{"formula": "monoclinic Rb2NaPO4", "sg": "C2/m, No. 12", "xc": "ML-HSE06", "predicted E_gap [eV]": 5.96}
{"formula": "triclinic Ca3As2S6", "sg": "P-1, No. 2", "xc": "ML-HSE06", "predicted E_gap [eV]": 2.59}
{"formula": "monoclinic RbTaSe5", "sg": "P2_1/c, No. 14", "xc": "ML-HSE06", "predicted E_gap [eV]": 1.74}
{"formula": "Fr5LaHg2Se6", "sg": "R-3m", "xc": "ML-HSE06", "predicted E_gap [eV]": 2.42}
{"formula": "hexagonal Ta4InC2S", "sg": "P-6m2, No. 187", "xc": "ML-HSE06", "predicted E_gap [eV]": 0.00}
{"formula": "RbNa2Mn3(P2O7)2Cl", "sg": "C2/c", "xc": "ML-HSE06", "predicted E_gap [eV]": 5.16}
{"formula": "triclinic Cs12Mg12B12Se37", "sg": "P1, No. 1", "xc": "ML-HSE06", "predicted E_gap [eV]": 3.11}
{"formula": "rhombohedral LiAgB2Cl8", "sg": "R-3, No. 148", "xc": "ML-HSE06", "predicted E_gap [eV]": 6.00}
{"formula": "KH2PO3S", "sg": "Cm", "xc": "ML-HSE06", "predicted E_gap [eV]": 5.97}
{"formula": "tetragonal Cs2MnBr4", "sg": "I4/mmm, No. 139", "xc": "ML-HSE06", "predicted E_gap [eV]": 4.74}
{"formula": "orthorhombic Al6Ga2Te3Se9", "sg": "Cmcm, No. 63", "xc": "ML-HSE06", "predicted E_gap [eV]": 2.52}
{"formula": "CaScF5", "sg": "Cmcm", "xc": "ML-G0W0 with spin-orbit coupling", "predicted E_gap [eV]": 11.08}